Estimates, from a fitted model

# ML-estimated formation enthalpy [eV/atom]; ML-estimated Young's modulus [GPa]; ML-estimated Hill shear modulus [GPa]; ML-estimated bulk modulus K [gigapascals]; ML-estimated thermal conductivity [W/(cm K)]
HfZn₂O₄ [R3̄], -2.7 155 58 156 0.0494
TbSbO4, -2.7 174 68 158 0.0497
CdVYO5, -2.7 118 43.4 109 0.0263
Fe₃Ag, 0.19 120 44.0 114 0.254
K₃Tc₃H₂C₂O₁₄, -1.7 42.3 16.8 28.9 0.0165
SrAl₂CuO₅, -2.8 166 65 121 0.0397
La3Ag2, -0.25 31.7 11.1 41.2 0.0474
GaO₃, -1.2 150 59 93 0.062
K2NaTbCS2O7, -2.2 55 22.3 44.2 0.0129
RbNO2F2, -1.2 16.2 6.4 13.9 0.0098
Co₄CS₄, -0.41 145 58 112 0.0330
Cu₅Si₃ [P6₃/mcm], -0.06 159 60 129 0.53
Rb₂Ni₃, 0.10 23.2 8.8 20.6 0.178
ZnNiV₄O₁₂, -2.2 102 38.7 87 0.0230
Sr₃C, -0.07 17.4 6.9 17.5 0.112
RhTe₃, -0.37 121 49.7 82 0.106